Learned estimates of DFT results for materials that may not exist (not first-principles results):

compound & symmetry & functional & result \\
\hline
Cs$_2$KNd$_3$Se$_6$ & C2/c & ML-r2SCAN & ion-clamped dielectric constant (r²SCAN) 5.08 \\
BaF$_{48}$Pd$_8$Zn$_7$ & R-3 & ML-HSE06 & ε$_{inf}$ 2.88 \\
Rb2Hg3I8·H2O & Cm & ML-HSE06 & ε$_{inf}$ 4.09 \\
CuC3N3H4Ag & Pnma & ML-HSE06 & ε$_{inf}$ 3.14 \\